Estimates, from a fitted model

# ML-estimated elastic modulus [GPa]; ML-estimated total thermal conductivity [W/(m K)]
HfNi0.04Pt0.96Sb 138 3.94
Sc1.9Eu0.1O3 (scandium europium oxide) (#206) 224 9.4
intermetallic Ta0.513Hf0.027Fe0.3Al0.16 246 7.3
intermetallic Mn13Zn126 109 31.2
FeCoN (iron cobalt nitride) 219 11.3
intermetallic Cr0.22Au4.78 80 80
LaVGe (lanthanum vanadium germanide) 94 3.37
In2BS 62 17.3